{"compound": "amorphous As21Ga69In10", "method": "ML-r²SCAN+rVV10", "remark": "a learned potential made the glass", "elastic modulus [GPa]": 62}
{"compound": "a-(In2O3)0.621(La2O3)0.32(HfO2)0.058", "method": "ML-r²SCAN+rVV10", "remark": "a learned potential made the glass", "elastic modulus [GPa]": 93}
{"compound": "a-La20Ga15Sb36Te29", "method": "ML-r²SCAN+rVV10", "remark": "a learned potential made the glass", "elastic modulus [GPa]": 37.5}
{"compound": "amorphous Ti54Ge46 oxide", "method": "ML-r²SCAN+rVV10", "remark": "a learned potential made the glass", "elastic modulus [GPa]": 80}
{"compound": "a-(GeO2)0.656(SrO)0.198(TiO2)0.104(Bi2O3)0.042", "method": "ML-r²SCAN+rVV10", "remark": "a learned potential made the glass", "elastic modulus [GPa]": 60}
{"compound": "a-(MgO)0.543(Al2O3)0.21(SiO2)0.222(P2O5)0.025", "method": "ML-r²SCAN+rVV10", "remark": "a learned potential made the glass", "elastic modulus [GPa]": 115}
{"compound": "a-(SiO2)0.674(Al2O3)0.163(TiO2)0.163", "method": "ML-r²SCAN+rVV10", "remark": "a learned potential made the glass", "elastic modulus [GPa]": 77}
{"compound": "a-(SiO2)0.802(ZrO2)0.183(Al2O3)0.015", "method": "ML-r²SCAN+rVV10", "remark": "a learned potential made the glass", "elastic modulus [GPa]": 67}
{"compound": "a-NbO0.882N1.078", "method": "ML-r²SCAN+rVV10", "remark": "a learned potential made the glass", "elastic modulus [GPa]": 127}
{"compound": "a-Ga12Ge23S65", "method": "ML-r²SCAN+rVV10", "remark": "a learned potential made the glass", "elastic modulus [GPa]": 22.3}
{"compound": "amorphous Te51Sr43Al6 oxide", "method": "ML-r²SCAN+rVV10", "remark": "a learned potential made the glass", "elastic modulus [GPa]": 41.3}
{"compound": "amorphous Ge60Si5Se35", "method": "ML-r²SCAN+rVV10", "remark": "a learned potential made the glass", "elastic modulus [GPa]": 48.5}
{"compound": "a-(SnO2)0.837(Ga2O3)0.087(ZrO2)0.076", "method": "ML-r²SCAN+rVV10", "remark": "a learned potential made the glass", "elastic modulus [GPa]": 131}
{"compound": "amorphous Si57La43 oxynitride with 5% N", "method": "ML-r²SCAN+rVV10", "remark": "a learned potential made the glass", "elastic modulus [GPa]": 78}
{"compound": "amorphous K59Si33P8 oxide", "method": "ML-r²SCAN+rVV10", "remark": "a learned potential made the glass", "elastic modulus [GPa]": 31.7}
{"compound": "amorphous Na59Ni31Si10 oxide", "method": "ML-r²SCAN+rVV10", "remark": "a learned potential made the glass", "elastic modulus [GPa]": 48.2}